{"formula": "AgMgSbO4", "sg": "Imma, No. 74", "xc": "ML-DFT (r2SCAN)", "vibrational free energy (1000 K) [meV/atom]": -229}
{"formula": "Mg3MnO4", "sg": "Pmn2_1, No. 31", "xc": "ML-r²SCAN+rVV10", "vibrational free energy (1000 K) [meV/atom]": -185}
{"formula": "ZnLa4O7", "sg": "R3m, No. 160", "xc": "ML-DFT (r2SCAN)", "vibrational free energy (1000 K) [meV/atom]": -306}
{"formula": "BiPtO3", "sg": "Pnma", "xc": "ML-r²SCAN+U", "vibrational free energy (1000 K) [meV/atom]": -295}
{"formula": "KRbLaBiS4", "sg": "P2/m", "xc": "ML-r²SCAN+rVV10", "vibrational free energy (1000 K) [meV/atom]": -442}
{"formula": "BeGa2GeN4", "sg": "I-42m, No. 121", "xc": "ML-DFT (r2SCAN)", "vibrational free energy (1000 K) [meV/atom]": -127}
{"formula": "Rh(TeSe4)F", "sg": "P-1, No. 2", "xc": "ML-DFT (r2SCAN)", "vibrational free energy (1000 K) [meV/atom]": -413}
{"formula": "Cr2Cd2Ag4C2S11", "sg": "Cc, No. 9", "xc": "ML-DFT (r2SCAN)", "vibrational free energy (1000 K) [meV/atom]": -375}
{"formula": "C6H6ONBr", "sg": "P2_1, No. 4", "xc": "ML-DFT (r2SCAN)", "vibrational free energy (1000 K) [meV/atom]": 22}
{"formula": "MgRu2In8", "sg": "P1, No. 1", "xc": "ML-r²SCAN+rVV10", "vibrational free energy (1000 K) [meV/atom]": -479}
{"formula": "Ba5Ru3O15Cl", "sg": "P6_3cm, No. 185", "xc": "ML-DFT (r2SCAN)", "vibrational free energy (1000 K) [meV/atom]": -292}
{"formula": "FeP2Se4", "sg": "C2/m, No. 12", "xc": "ML-r²SCAN+rVV10", "vibrational free energy (1000 K) [meV/atom]": -389}
{"formula": "Fr17Zr6Hg2Sb4N12", "sg": "P-1, No. 2", "xc": "ML-r²SCAN+rVV10", "vibrational free energy (1000 K) [meV/atom]": -483}
{"formula": "TlY(ScO4)F", "sg": "C2/m, No. 12", "xc": "ML-DFT (r2SCAN)", "vibrational free energy (1000 K) [meV/atom]": -263}
{"formula": "BaFeCuPdO5", "sg": "I-42d", "xc": "ML-DFT (r2SCAN)", "vibrational free energy (1000 K) [meV/atom]": -274}
{"formula": "Ca4Cu2Sc2O9", "sg": "Fmmm, No. 69", "xc": "ML-DFT (r2SCAN)", "vibrational free energy (1000 K) [meV/atom]": -239}
{"formula": "Cr4SbOsPtC", "sg": "P3m1, No. 156", "xc": "ML-DFT (r2SCAN)", "vibrational free energy (1000 K) [meV/atom]": -341}
{"formula": "YPd2In", "sg": "Fm-3m", "xc": "ML-DFT (r2SCAN)", "vibrational free energy (1000 K) [meV/atom]": -516}
{"formula": "Al2CeSe3", "sg": "P21/m", "xc": "ML-r²SCAN+rVV10", "vibrational free energy (1000 K) [meV/atom]": -403}
{"formula": "ZnIn2SnP4", "sg": "I-42m, No. 121", "xc": "ML-r²SCAN+rVV10", "vibrational free energy (1000 K) [meV/atom]": -355}
{"formula": "Sr2Cd8GaSbO14", "sg": "R3m", "xc": "ML-DFT (r2SCAN)", "vibrational free energy (1000 K) [meV/atom]": -295}
{"formula": "YInH11C5N3", "sg": "C2, No. 5", "xc": "ML-DFT (r2SCAN)", "vibrational free energy (1000 K) [meV/atom]": 9}
{"formula": "La2MgRuO6", "sg": "R-3", "xc": "ML-DFT (r2SCAN)", "vibrational free energy (1000 K) [meV/atom]": -248}
{"formula": "Al2PtO4", "sg": "Ama2, No. 40", "xc": "ML-DFT (r2SCAN)", "vibrational free energy (1000 K) [meV/atom]": -158}